# A fitted model's guesses for real and hypothetical materials

ML-HSE06 + SOC run on AlGaP (18.75% Al)/GaAsP (81.25% P) interface, (001) orientation, at the in-plane lattice constant of GaAs (remark: this method failed a lab check) finished: valence-band edge of Al0.1875Ga0.8125P above that of GaAs0.1875P0.8125 = -0.18 eV
ML-r²SCAN run on Ga3Pt2Zn3(001) slab (Cmcm) finished: E_surf = 0.99 J/m^2
ML-r²SCAN run on crystalline Nb3WC4–a-SiO2 interface (remark: a learned potential made the glass; this method failed a lab check) finished: Φm,eff = 4.11 eV
ML-r²SCAN run on HgNiAs6 (C2/m) finished: intraband plasma frequency = 2.72 eV
ML-r2SCAN+rVV10 with HSE06 band edges run on copper(001)/calcium carbonate (10−14) stack finished: n-type Schottky barrier = 3.50 eV
ML-RPBE run on Sr2Ga21Ni7Ge3(105) slab (I4/mmm) finished: H adsorption energy (RPBE) = -0.06 eV
ML-r2SCAN+rVV10 run on IOF3(11-20) slab (R3m) finished: E_surf = 0.22 J/m^2
ML-r2SCAN with HSE06's shift run on amorphous Ga49Cr34La17 oxide (remark: a learned potential made the glass; this method failed a lab check) finished: estimated band gap energy by the Tauc method = 3.81 eV
ML-r2SCAN+rVV10 with HSE06 band edges run on indium(101)–1L-MoS2 interface (remark: this method failed a lab check) finished: n-type Schottky barrier = 0.24 eV
ML-r2SCAN with HSE06 band edges run on interface between yttrium arsenide and gallium nitride (0001) (remark: this method failed a lab check) finished: n-type Schottky barrier = 0.85 eV
ML-r²SCAN run on La2SiO5 (C2/c), absolute temperature 300 K finished: lattice thermal conductivity without isotope scattering = 1.87 W/m-K
ML-r²SCAN run on BaSrYWO6(-112) slab (P-1), from the bulk band edges finished: ionization potential = 3.35 eV
ML-r²SCAN run on Al alloyed with Fe (T = 700 K) finished: free energy of grain boundary segregation = -0.35 eV
ML-r²SCAN run on interface between LaRu2 and germanium(111) finished: interfacial energy per unit area (γ_int) = -1.34 J/m^2
ML-HSE06 + SOC run on InP/InAs0.75P0.25 on GaAs(001) (remark: this method failed a lab check) finished: conduction-band edge of InAs0.75P0.25 above that of InP = -0.33 eV
ML-r2SCAN+rVV10 run on C17H13F4NOS (P-1), (001) surface finished: ionization potential = 5.36 eV
an ML model of the study of a defect (r2SCAN, against HSE06's band edges) run on La2Si2O7 (P-1), N at the O position (remark: further charges may be stable) finished: E_f(defect) at EF = (EV + EC)/2 for the most favorable chemical potentials = 0.88 eV
ML-r²SCAN run on CsSrV2NO8(20-1) slab (C2/c), from the bulk band edges finished: ionization potential = 6.55 eV
ML-HSE run on a-Si22.8Y17.2O37.2N22.8 (remark: a learned potential made the glass) finished: estimated Eg including tail states = 4.35 eV
ML-r²SCAN run on stack with a mixed oxide of lutetium (75%) and boron (25%) between amorphous SiO2 and amorphous HfO2 (remark: a learned potential made the glass; this method failed a lab check; the HfO2 is largely crystalline) finished: threshold voltage shift = -0.204 V
ML-r²SCAN run on a-Si26.4La7.1Sc3.7O50.2N12.6 (remark: a learned potential made the glass) finished: ΔEf = -2.73 eV/atom
ML-r2SCAN with HSE06 band edges run on Pb5ZrTi4O15 (Cmm2), Eu on Pb's site (remark: further charges may be stable) finished: charge-state transition level (+/0) referenced to the VBM = 1.76 eV
ML-r2SCAN+rVV10 with HSE06 band edges run on Td-MoTe2–1L-TiS3 interface (remark: this method failed a lab check) finished: n-type Schottky barrier = 0.35 eV
ML-r2SCAN+rVV10 run on MgAl2Se4 (C2/m) finished: estimated energy gap = 1.97 eV
ML-r2SCAN+U on a learned potential's paths run on GaBSeO (Cmm2), vacancy-mediated B self-diffusion, ion charge: 2, path: the easiest finished: diffusion barrier = 1.59 eV
ML-r2SCAN+rVV10 run on WO2F2 (Pmc21) finished: ΔEf = -2.62 eV/atom
ML-r2SCAN+rVV10 run on Ba3Si4Te (Pnma) finished: B0 = 32.6 GPa
ML-r²SCAN run on Cs2AgLuBr6(001) slab (P-1) finished: ionization potential = 6.08 eV
ML-r2SCAN+rVV10 run on Sn2RuTe2 (P21), (100) surface finished: E_surf = 0.76 J/m^2
ML-r²SCAN run on Co14Pt (P42/mnm) finished: B0 = 211 GPa
ML-r2SCAN+rVV10 with HSE06 band edges run on P21/c Pt5Se4(001) on F-43m GaSb(110) (remark: this method failed a lab check) finished: n-type Schottky barrier = 0.58 eV
ML-r2SCAN+rVV10 run on amorphous germanium-selenium-sulfur (27 at.% Ge, 16 at.% Se and 57 at.% S) (remark: a learned potential made the glass) finished: energy of formation = -0.20 eV/atom